Subject: Ba2CdSeS6 ML-estimated highest optical phonon frequency
Hi, the value is 390 cm⁻¹.
Subject: Al0.8544Zn0.0356B2 ML-estimated highest optical phonon frequency
Hi, the value is 930 cm⁻¹.
Subject: TiAuN ML-estimated highest optical phonon frequency
Hi, the value is 660 cm⁻¹.